Estimates, from a fitted model

Table. ML-estimated fundamental gap [eV].
RbGa4Pb3Br19 is 3.5
Mn3Al4O9 is 4.9
Mg2.95Cd0.05P2 is 1.8
AgCdAs0.93Sb0.07S3 is 2.1
Rb3Hf4P3S2N10 is 3.0
Zn0.2Hg0.8Se is 0.40
Sb2Se1.6S1.4 is 1.3
KB3H2C4O4 (P2_1/c) is 3.6
NaSrTm0.1Sc0.9S3 is 3.2
Al2MgTe4 is 2.7
Sb0.8P0.2F4 (C2/m) is 5.1
Ba0.9Zn0.1Se is 3.1
Pb3MgSb2O9 (Pm-3m) is 3.2
Sr3MgGe0.7Si1.3O8 (P2_1/c) is 6.1
LaIn0.75Co2.25S6 is 0.73
GaP0.6Sb0.4 is 1.5